Surrogate-model predictions

With ML-predicted r2SCAN+rVV10, we obtain for Fm-3m Ba2MgWO6(110) on Imma MgB7(010) a work of interfacial separation of 2.29 J/m^2.
Calculations on β-BeO₂H₂(011)/matlockite-type CaHBr(001) with ML-predicted r2SCAN+rVV10 yield a work of interfacial separation of 0.24 J/m^2.
Calculations on I4/mcm Zr2Ni(110) on Cmmm BiTi8O7(010) with ML-predicted r2SCAN+rVV10 yield a work of interfacial separation of 2.65 J/m^2.
Calculations on L12 VRh₃(110)/orthorhombic Nb₂C(011) with ML-predicted r2SCAN+rVV10 yield a work of interfacial separation of 4.07 J/m^2.